# Machine-learning estimates for known or invented materials (not calculations)

We ran ML-r2SCAN+rVV10 with HSE06 band edges on Fddd RuAl₂(001) on Pnma SrHfO₃(010) and found that its VBO (film − the substrate) is 4.1 eV.
When La7Sb21Te43PdSe3 (space group P21/m) is calculated with ML-r2SCAN+rVV10 (remark: without LO-TO splitting), the ω_max(Γ) is 212 cm⁻¹.
When V₂O₃F₃ (space group Cm) is calculated with ML-r2SCAN+U (remark: without LO-TO splitting), the ω_max(Γ) is 988 cm⁻¹.
We ran ML-r2SCAN+rVV10 on a (111) slab of Mg₂GeTe₄ (space group Fd-3m) and found that its E_surf is 0.4 J/m^2.
When Bi₃Ga₂K₁₅As₁₀O₄₀ (space group P-3m1) is calculated with ML-r²SCAN, the bulk modulus K is 64 GPa.
We ran ML-r²SCAN on NaWSbO6 (space group P312) and found that its electronic contribution to the dielectric constant from r2SCAN is 3.7.
We ran ML-r²SCAN on BaPt2P2 (space group I4/mmm) (remark: without LO-TO splitting) and found that its ω_max(Γ) is 354 cm⁻¹.
When amorphous Ge₁₁S₂₃Se₄₂Sn₂₄ is calculated with ML-r²SCAN (remark: a learned potential made the glass), the εs is 18.
We ran ML-r2SCAN with hybrid band edges on amorphous Hf₀.₆Ge₀.₄O₁.₆/GaN (remark: a learned potential made the glass; this method failed a lab check) and found that its conduction band discontinuity (insulator minus the semiconductor) is 1.6 eV.
When Cu₅InCa₁₅SrBa (space group Amm2) is calculated with ML-r²SCAN, the bulk modulus K is 22 GPa.
When SnTi₃Y₂GeO₁₃ (space group P-1) is calculated with ML-r²SCAN (remark: without LO-TO splitting), the ω_max(Γ) is 805 cm⁻¹.
We ran ML-r2SCAN with HSE06 band edges on Si(110) with a PdCu overlayer (remark: this method failed a lab check) and found that its φBn is 0.6 eV.
We ran ML-r²SCAN on Ga₃Au₂La₂ (space group C2/m) and found that its predicted Eg is 0.0 eV.
We ran ML-r²SCAN on amorphous Al47Sr39Si14 oxide (remark: a learned potential made the glass) and found that its predicted electronic band gap taking tail states into account is 3.9 eV.
We ran ML-r2SCAN with HSE06 band edges on a tellurium dopant on an antimony site in orthorhombic Sb₂O₃ (space group Pccn) (remark: further charges may be stable) and found that its ε(1-/0) − Ev is 2.3 eV.
When a (101) slab of SrSc₃P₆Au₁₃ (space group Pmmm) is calculated with ML-r²SCAN, the E_vac − EF is 4.5 eV.
When TaCaNa₅N₄ (space group Cc) is calculated with ML-r²SCAN, the ΔHf is -0.6 eV atom⁻¹.
When BiAl₅Ga₅Sb₇As₂ (space group P1) is calculated with ML-r²SCAN, the bulk modulus K is 55 GPa.
When ordered ScSe₀.₇₅Te₀.₂₅ (space group Cmmm) is calculated with ML-r²SCAN, the electron-phonon resistivity at 300 K is 66 μΩ cm.
When GaCaGeAs₄ (space group P4₁2₁2) is calculated with ML-r2SCAN+rVV10, the mean linear CTE at 300 K is 11 ppm/K.
When Nb9O21(AsO4) (space group C2) is calculated with ML-HSE, the predicted Eg is 3.7 eV.
When a (110) slab of FeMnCo₂S₄ (space group P4₂nm) is calculated with ML-r²SCAN, the E_surf is 0.6 J/m^2.
When InAs(100) with a TaB overlayer is calculated with ML-r2SCAN with HSE06 band edges (remark: this method failed a lab check), the φBn is -0.3 eV.
When P-3m1 AgScSe₂(0001) on R-3m YOF(0001), lattice match 2 is calculated with ML-r2SCAN+rVV10 with HSE06 band edges, the VBO (film − the substrate) is 3.7 eV.